Compound & Symmetry & System & Functional & Remark & Result \\
\hline
FeZrVS4 & Cm, no. 8 & - & ML-DFT (r2SCAN) & without LO-TO splitting & ω_max(Γ) 365 cm-1 \\
A15 molybdenum & - & Cu as a dilute alloying solute & ML-DFT (r2SCAN) & - & E_sol relative to the pure solute element 0.75 eV \\
BaPrAuS3 & Cmcm, no. 63 & - & ML-r²SCAN+rVV10 & - & bulk elastic modulus 56 GPa \\
Zr2Be17 & R-3m & (0001) surface & ML-DFT (r2SCAN) & - & specific surface energy 2.64 J/m^2 \\